Estimates for ideal, clean interfaces

Crystal  Method  Remark  Work of separation W_sep [J/m²]
Fm-3m Ag(110) on R-3m NaLuS2(10-14)  ML-predicted r2SCAN+rVV10  this method failed a lab check: work of separation  0.93
Pm-3m TmIn3(110) on P21/c LaTaO4(100)  ML-predicted r2SCAN+rVV10  this method failed a lab check: work of separation  1.05
C2/m TiO(001) on Cmcm SrSn(010)  ML-predicted r2SCAN+rVV10  -  1.29
fcc Pb(110) on top of orthorhombic Pd2B(101)  ML-predicted r2SCAN+rVV10  -  2
cubic Pd3Sn(110) on top of tetragonal Sm2O2Te(103)  ML-predicted r2SCAN+rVV10  this method failed a lab check: work of separation  1.57
Fd-3m LuRh2(111) on P6/mmm SrPd5(0001)  ML-predicted r2SCAN+rVV10  -  4.68
bcc Li(110) on top of B2 TiTc(111)  ML-predicted r2SCAN+rVV10  -  2.22
orthorhombic BaCu2Se2(100) on top of tetragonal AgAlSe2(110)  ML-predicted r2SCAN+rVV10  -  1
Fm-3m MgSe(100) on I41/a CaZnF4(001)  ML-predicted r2SCAN+rVV10  -  1.17
fluorite-type DyH2(110) on top of cubic SrTl(110)  ML-predicted r2SCAN+rVV10  -  1.01
Pm-3n W(110) on Pm-3m YPt3(111)  ML-predicted r2SCAN+rVV10  -  4.58
hexagonal TaSi2(10-11) on top of tetragonal Ta2B(101)  ML-predicted r2SCAN+rVV10  -  4.57
orthorhombic CoB(001) on top of orthorhombic Zn2SnO4(101) [spinel (111)]  ML-predicted r2SCAN+rVV10  this method failed a lab check: work of separation  2.08
monoclinic Ir4Si5(001) on top of orthorhombic InS(101)  ML-predicted r2SCAN+rVV10  this method failed a lab check: work of separation  1.77
cubic TaN(100) on top of cubic CaTe(100)  ML-predicted r2SCAN+rVV10  this method failed a lab check: work of separation  0.78
Td-TaIrTe4(001) on top of orthorhombic AuSn4(001)  ML-predicted r2SCAN+rVV10  -  0.51
hexagonal Mn5Ge3(10-10) on top of orthorhombic Nb2C(100)  ML-predicted r2SCAN+rVV10  -  3.12
α-Ti2Se(100) on top of cubic V3Sb(110)  ML-predicted r2SCAN+rVV10  -  4.28
cubic HfRu(110) on top of fluorite ThO2(110)  ML-predicted r2SCAN+rVV10  this method failed a lab check: work of separation  1.57
R-3m KDyS2(10-14) on Fm-3m ZrO2(110)  ML-predicted r2SCAN+rVV10  -  0.88
rhombohedral Ga2O3(01-12) on top of perovskite YScO3(110)  ML-predicted r2SCAN+rVV10  -  2.18
zinc-blende ZnTe(110) on top of cubic LiI(110)  ML-predicted r2SCAN+rVV10  -  0.53
cubic La(111) on top of cubic LaMg(111)  ML-predicted r2SCAN+rVV10  -  1.68
Ag(111) in contact with Ta2C(01−12)  ML-predicted r2SCAN+rVV10  this method has passed no lab check, and failed one on pairs that react  2.46
D03 LaMg3(100) on top of orthorhombic Ti9Se2(100)  ML-predicted r2SCAN+rVV10  -  2.25
R3m NiS(10-11) on P-6m2 MoP(10-11)  ML-predicted r2SCAN+rVV10  -  2.53
cubic TaC(100) on top of B27-TiB(101)  ML-predicted r2SCAN+rVV10  -  3.45
P63/mcm Zr5Si3(0001) on P63/mmc RhTe(10-11)  ML-predicted r2SCAN+rVV10  -  3.81
cubic YZn(110) on top of cubic RbI(100)  ML-predicted r2SCAN+rVV10  this method failed a lab check: work of separation  0.53
hexagonal TiB2(10-12) on top of cubic TiPtSn(110)  ML-predicted r2SCAN+rVV10  this method failed a lab check: work of separation  3.53
hexagonal YB2(11-20) on top of orthorhombic PbZrO3(001)  ML-predicted r2SCAN+rVV10  this method failed a lab check: work of separation  1.63
P63/mmc Zr(0001) on P-3m1 CaMg2Bi2(0001)  ML-predicted r2SCAN+rVV10  this method failed a lab check: work of separation  1.69